Estimates for ideal, clean interfaces

compound	theory	remark	work of separation [J/m²]
Fd-3m Ge(110) on I-42d AgGaS2(103)	ML-predicted r²SCAN+rVV10	-	1.36
film of hexagonal Nd (0001) on tetragonal HfH2 (112)	ML-predicted r²SCAN+rVV10	-	2.32
film of body-centered cubic Na (111) on loellingite FeAs2 (001)	ML-predicted r²SCAN+rVV10	this method failed a lab check: work of separation	1.45
film of tetragonal TiGa3 (112) on C-type Ho2O3 (100)	ML-predicted r²SCAN+rVV10	this method failed a lab check: work of separation	1.16
film of bcc Cs (111) on rhombohedral B (10-11)	ML-predicted r²SCAN+rVV10	this method failed a lab check: work of separation	0.98
film of cubic ZnS (110) on rhombohedral KNdS2 (10-11)	ML-predicted r²SCAN+rVV10	-	0.33
Nb (110)–MgWO4 (010) (wolframite structure) interface	ML-predicted r²SCAN+rVV10	this method failed a lab check: a work of adhesion's change between two substrates	1.67
film of hexagonal LiPd (10-10) on cubic TaC (100)	ML-predicted r²SCAN+rVV10	-	2.46
film of hexagonal MoC (10-10) on tetragonal K2MgH4 (001)	ML-predicted r²SCAN+rVV10	this method failed a lab check: work of separation	0.67
Fm-3m TiN(100) on Imma Zn2SnO4(010) [spinel (110)]	ML-predicted r²SCAN+rVV10	this method failed a lab check: work of separation	2.57
film of cubic HfC (100) on cubic SrHg (111)	ML-predicted r²SCAN+rVV10	-	1.39
I41md NbP(001) on P42/mnm TiO2(101)	ML-predicted r²SCAN+rVV10	this method failed a lab check: work of separation	2.87
film of hexagonal AlN (10-10) on trigonal CaCd2P2 (10-11)	ML-predicted r²SCAN+rVV10	-	1.12
film of tetragonal FePt (001) on tetragonal Pt2Si (100)	ML-predicted r²SCAN+rVV10	-	3.88
film of cubic AlSb (110) on orthorhombic YCrO3 (001)	ML-predicted r²SCAN+rVV10	-	1.33
film of cubic ScB12 (110) on cubic KHgF3 (110)	ML-predicted r²SCAN+rVV10	this method failed a lab check: work of separation	3.08
film of tetragonal TaAs (101) on hexagonal close-packed Lu (0001)	ML-predicted r²SCAN+rVV10	-	3.72
film of α-Ta (110) on orthorhombic PtGe (001)	ML-predicted r²SCAN+rVV10	-	3.86
Pm-3m BaSnO3(110) on Fm-3m NaCl(110)	ML-predicted r²SCAN+rVV10	-	0.98
film of orthorhombic HfTe5 (010) on cubic AlP (111)B	ML-predicted r²SCAN+rVV10	this method failed a lab check: work of separation	0.24
Pm-3m KMnF3(100) on F-43m LiAlSi(100)	ML-predicted r²SCAN+rVV10	-	2.09
film of antiperovskite Ti3AlC (100) on TiSi2 (001) [Cmcm]	ML-predicted r²SCAN+rVV10	-	2.99
film of hexagonal Ti2GaC (0001) on cubic PbSe (100)	ML-predicted r²SCAN+rVV10	this method failed a lab check: work of separation	3.15
film of CsCl-type TiRe (100) on NaCl-type TbTe (100)	ML-predicted r²SCAN+rVV10	-	2.71
film of trigonal Sm2O2S (0001) on low-temperature CrI3 (0001)	ML-predicted r²SCAN+rVV10	-	0.32
La (111)–N-terminated Ta2N (0001) (ε-Fe2N structure) interface	ML-predicted r²SCAN+rVV10	this method has passed no lab check, and failed one on pairs that react	3.12
film of bct In (001) on fluorite-type DyH2 (111)	ML-predicted r²SCAN+rVV10	-	1.34
film of tetragonal Hf3Te2 (001) on hexagonal NiSb (10-10)	ML-predicted r²SCAN+rVV10	-	0.37
film of hexagonal Ru (10-11) on monoclinic Ir4Si5 (001)	ML-predicted r²SCAN+rVV10	-	4.24
film of orthorhombic MoP2 (010) on tetragonal Fe2B (101)	ML-predicted r²SCAN+rVV10	-	3.03
film of cubic Cu3TaSe4 (110) on orthorhombic Bi2TeO5 (100)	ML-predicted r²SCAN+rVV10	-	0.49
film of rhombohedral TiNb3O6 (10-11) on tetragonal CuInS2 (110)	ML-predicted r²SCAN+rVV10	-	1